ML-r2SCAN+rVV10 with HSE06 band edges gives the tetragonal ZrO2(001)/cuprite Cu2O(110) heterojunction, coincidence cell 2 a valence band offset of ZrO2 with respect to Cu2O of -3.56 eV.

ML-HSE06+SOC gives the interface of AlxGa1−xAs (x = 0.0625) with In0.625Al0.3125Ga0.0625P, (001) orientation, at the in-plane lattice constant of GaAs (remark: this method failed a lab check) a valence band offset of Al0.0625Ga0.9375As with respect to In0.625Al0.3125Ga0.0625P of 0.55 eV.

ML-r2SCAN predicts that As2 Ca2 Rh3 (No. 12) has a plasma frequency ωp of 3.12 eV.

ML-r2SCAN gives SrCaZn2O2Te2 (P3m1) (remark: without LO-TO splitting) a highest phonon wavenumber at q = 0 (without LO–TO splitting) of 577 cm^-1.